| formula | method | remark | valence band step from In0.125Al0.625Ga0.25As0.1875Sb0.8125 to In0.75Ga0.25As0.5Sb0.5 [eV] |
|---|---|---|---|
| In0.75Ga0.25As0.5Sb0.5/In0.125Al0.625Ga0.25As0.1875Sb0.8125 heterojunction on a (001) InP substrate | ML-HSE06+SOC | this method failed a lab check | 0.14 |